- glassy AlTeON (24.4 at.% Al, 15 at.% Te, 48.5 at.% O and 12.1 at.% N): ML-DFT-r2SCAN (remark: a learned potential made the glass) estimated E_g including tail states 2.3 eV
- amorphous Sb13Ga8Te57Se22: ML-r2SCAN+D3 (remark: a learned potential made the glass) estimated band gap (tail states excluded) 1.0 eV
- glassy Se-As-Ge (26 at.% As and 6 at.% Ge, balance Se): ML-DFT-HSE06 (remark: a learned potential made the glass) estimated band gap (tail states excluded) 2.3 eV
- glassy S-Te-Sb-Ga (26 at.% Te, 12 at.% Sb and 5 at.% Ga, balance S): ML-DFT-HSE06 (remark: a learned potential made the glass) estimated band gap (tail states excluded) 1.5 eV
- glassy S-Ge-As-Te (22 at.% Ge, 21 at.% As and 11 at.% Te, balance S): ML-DFT-HSE06 (remark: a learned potential made the glass) estimated band gap (tail states excluded) 2.2 eV
- glassy Se-As-Si (14 at.% As and 4 at.% Si, balance Se): ML-DFT-HSE06 (remark: a learned potential made the glass) estimated band gap (tail states excluded) 2.2 eV
- glassy silicon aluminum yttrium oxide (Al/(Si+Al+Y) = 0.13, Y/(Si+Al+Y) = 0.12): ML-DFT-HSE06 (remark: a learned potential made the glass) estimated E_g including tail states 6.0 eV
- glassy silicon magnesium yttrium oxide (Mg/(Si+Mg+Y) = 0.48, Y/(Si+Mg+Y) = 0.04): ML-DFT-HSE06 (remark: a learned potential made the glass) estimated E_g including tail states 5.4 eV
- glassy SiAlScON (16.1 at.% Si, 12.2 at.% Al, 11 at.% Sc, 48.6 at.% O and 12.2 at.% N): ML-DFT-HSE06 (remark: a learned potential made the glass) estimated E_g including tail states 4.4 eV
- glassy silicon tantalum yttrium oxide (Ta/(Si+Ta+Y) = 0.18, Y/(Si+Ta+Y) = 0.13): ML-DFT-HSE06 (remark: a learned potential made the glass) estimated E_g including tail states 5.3 eV
- glassy Se-Ge-Si (20 at.% Ge and 13 at.% Si, balance Se): ML-DFT-HSE06 (remark: a learned potential made the glass) estimated band gap (tail states excluded) 2.4 eV
- amorphous Si96Sc4 oxynitride with 32% N: ML-DFT-HSE06 (remark: a learned potential made the glass) estimated E_g including tail states 4.4 eV
- amorphous Sb82Mg18 oxide: ML-DFT-HSE06 (remark: a learned potential made the glass) estimated E_g including tail states 3.5 eV
- glassy Ge-Se-Ga (39 at.% Se and 20 at.% Ga, balance Ge): ML-r2SCAN+D3 (remark: a learned potential made the glass) estimated band gap (tail states excluded) 1.5 eV
- amorphous Sc42As39Sr19 oxide: ML-DFT-r2SCAN (remark: a learned potential made the glass) estimated E_g including tail states 3.9 eV
- glassy SiTaON (29.2 at.% Si, 6 at.% Ta, 48 at.% O and 16.9 at.% N): ML-DFT-r2SCAN (remark: a learned potential made the glass) estimated E_g including tail states 2.5 eV
- amorphous Ge67Y33 oxide: ML-DFT-HSE06 (remark: a learned potential made the glass) estimated E_g including tail states 4.8 eV
- glassy S-Sb-Ge-Ga (27 at.% Sb, 12 at.% Ge and 6 at.% Ga, balance S): ML-r2SCAN+D3 (remark: a learned potential made the glass) estimated band gap (tail states excluded) 1.7 eV
- amorphous Al50La37Mg13 oxide: ML-DFT-r2SCAN (remark: a learned potential made the glass) estimated E_g including tail states 4.0 eV
- glassy Te-Ga-Si-S (19 at.% Ga, 14 at.% Si and 14 at.% S, balance Te): ML-r2SCAN+D3 (remark: a learned potential made the glass) estimated band gap (tail states excluded) 1.3 eV
- glassy yttrium silicon titanium oxide (Si/(Y+Si+Ti) = 0.23, Ti/(Y+Si+Ti) = 0.07): ML-DFT-r2SCAN (remark: a learned potential made the glass) estimated E_g including tail states 3.7 eV
- glassy strontium aluminum silicon oxide (Al/(Sr+Al+Si) = 0.3, Si/(Sr+Al+Si) = 0.29): ML-DFT-HSE06 (remark: a learned potential made the glass) estimated E_g including tail states 5.2 eV
- amorphous La58Y28Si14 oxide: ML-DFT-HSE06 (remark: a learned potential made the glass) estimated E_g including tail states 5.0 eV
- amorphous Ge18Sb11S58Se13: ML-DFT-HSE06 (remark: a learned potential made the glass) estimated band gap (tail states excluded) 2.7 eV
- glassy strontium silicon magnesium oxide (Si/(Sr+Si+Mg) = 0.33, Mg/(Sr+Si+Mg) = 0.3): ML-DFT-HSE06 (remark: a learned potential made the glass) estimated E_g including tail states 5.1 eV
- glassy S-Se-Ge (28 at.% Se and 25 at.% Ge, balance S): ML-r2SCAN+D3 (remark: a learned potential made the glass) estimated band gap (tail states excluded) 2.2 eV
- amorphous As51Mg49 oxynitride with 20% N: ML-DFT-HSE06 (remark: a learned potential made the glass) estimated E_g including tail states 3.8 eV
- glassy Ge-Se-Si (43 at.% Se and 13 at.% Si, balance Ge): ML-DFT-HSE06 (remark: a learned potential made the glass) estimated band gap (tail states excluded) 1.8 eV
- amorphous Ge43Si21Te36: ML-DFT-HSE06 (remark: a learned potential made the glass) estimated band gap (tail states excluded) 1.4 eV
- amorphous As65La35 oxide: ML-DFT-HSE06 (remark: a learned potential made the glass) estimated E_g including tail states 4.8 eV
- amorphous Si75Mg25 oxynitride with 12% N: ML-DFT-r2SCAN (remark: a learned potential made the glass) estimated E_g including tail states 3.8 eV
- glassy Se-Sb-Ge (16 at.% Sb and 10 at.% Ge, balance Se): ML-DFT-HSE06 (remark: a learned potential made the glass) estimated band gap (tail states excluded) 1.9 eV